β-Ga2O3/β-Al0.25Ga1.75O3 on β-AlIn0.25Ga0.75O3(010); an ML model of a dielectric-dependent hybrid with spin–orbit coupling (remark: this method failed a lab check); valence band discontinuity ΔEv (positive if higher in β-Ga2O3): -0.04 eV
SrTi0.75Zr0.25O3/Pb0.5Ba0.5SnO3 interface (substrate: GdScO3(001)); an ML model of a dielectric-dependent hybrid with spin–orbit coupling (remark: this method failed a lab check); valence band discontinuity ΔEv (positive if higher in SrZr0.25Ti0.75O3): -0.10 eV